Every entry in this file is a machine-learned estimate of what the listed functional would return, not a calculated or measured result. Some random noise has been added.

Entry for a vacant site bordered by one Ge and three B in substitutional positions in silicon: ML-estimated HSE06 total binding energy (neutral cluster relative to all its separate neutral parts, positive if bound) = about 2.50 eV.
For a cluster of two Zn and two Si substituted next to a vacancy in Ge, the overall cluster binding energy (all species neutral, positive when more stable than the fully separated parts) expected from ML-estimated HSE06 is 1.5 eV.
ML-estimated HSE06 defect binding energy (pair and separate parts all uncharged, positive means bound) for an interstitial Na atom immediately neighbouring interstitial Fe in silicon: 0.7 eV.
With exchange and correlation described by ML-estimated HSE06, the neutral binding energy (referenced to the two isolated neutral defects, positive if pairing is favoured) for the nearest-neighbour pair of Pt at a site normally held by Ge and a single Nb interstitial in SiGe, ordered as zinc blende (the real alloy is random) is 2.0 eV.
For the 1NN complex of O at an interstitial site with the As_C substitutional defect in C, ML-estimated HSE06 gives the neutral-state binding energy as about 4.0 eV.
If you need the bulk-to-interface segregation energy for an extra Ti atom between lattice sites at the interface of Si(001) with an overlayer of Rh (remark: an idealized interface), ML-estimated r2SCAN gives -2.6 eV.
What does ML-estimated HSE06 give for the association energy (energy released on pairing, with all species neutral) of substitutional Mo on the Zn site and C at a site normally held by O side by side in ZnO? 5.0 eV.
Property: pair stabilization energy (energy saved by combining two neutral defects into a neutral complex); system: the vanadium interstitial as a nearest neighbour of substitutional Co on the Hf site in HfO2 (P21/c); ML-estimated HSE06 value: 6.5 eV.
